Machine-learning estimates, not calculations

When a hexagonal WSe₂(0001)/tetragonal RbAgO(110) stack is calculated with ML-r²SCAN+rVV10, the W_sep is 0.38 J m⁻².
When a cubic LaPd₃(100)/monoclinic Hf₂Te(001) stack is calculated with ML-r²SCAN+rVV10, the W_sep is 2.27 J m⁻².
We ran ML-r²SCAN+rVV10 on a trigonal PtSe₂(0001)/hexagonal TaGe₂(0001) stack and found that its W_sep is 1 J m⁻².
When a trigonal Co₂AlSi₂(112̄0)/monoclinic HgCdO₂(100) stack is calculated with ML-r²SCAN+rVV10 (remark: this method failed a lab check: work of separation), the W_sep is 1.99 J m⁻².
We ran ML-r²SCAN+rVV10 on a hexagonal Zr₂N₂S(0001)/hexagonal MnTe(0001) stack and found that its W_sep is 0.36 J m⁻².
When a cubic PdSb₂(110)/cubic Cu₃Au(110) stack is calculated with ML-r²SCAN+rVV10, the W_sep is 2.23 J m⁻².
We ran ML-r²SCAN+rVV10 on an orthorhombic WTe₂(001)/tetragonal Mo₂N(001) stack and found that its W_sep is 1.3 J m⁻².
We ran ML-r²SCAN+rVV10 on a hexagonal InN(101̄0)/orthorhombic Sr₂PdO₃(001) stack and found that its W_sep is 1.19 J m⁻².
When a cubic ZrN(100)/cubic YIr₂(100) stack is calculated with ML-r²SCAN+rVV10, the W_sep is 2.81 J m⁻².
When an orthorhombic YSi(010)/cubic NbO(110) stack is calculated with ML-r²SCAN+rVV10, the W_sep is 1.99 J m⁻².
We ran ML-r²SCAN+rVV10 on a tetragonal SnO₂(100)/orthorhombic Si₂N₂O(110) stack and found that its W_sep is 2.09 J m⁻².
We ran ML-r²SCAN+rVV10 on a cubic PtAl(110)/tetragonal Ta₅Si₃(110) stack and found that its W_sep is 4.28 J m⁻².